# Properties predicted by machine learning for possibly hypothetical materials

formula  space group  theory  ΔEf [eV/atom]
Sn₂GeTeS₂  Imm2  ML-r2SCAN+rVV10  -0.3